Machine-learning estimates, not calculations

estimated HSE06 gives Cu in an interstitial position complexed with vanadium in an interstitial position in hexagonal lanthanum(III) oxide [No. 164] (remark: shallow levels aren't counted) a (+4/+3) level relative to the valence band maximum of 2.68 eV. ML-estimated HSE06 gives a Ge–Ti defect pair (Ge$_{C}$–Ti$_{Si}$) in 4H-carborundum an E$_b$ for Ge$_{C}^{+1}$ + Ti$_{Si}^{0}$ ⇌ (Ge$_{C}$–Ti$_{Si}$)$^{+1}$ (energy released on pairing) of 0.54 eV.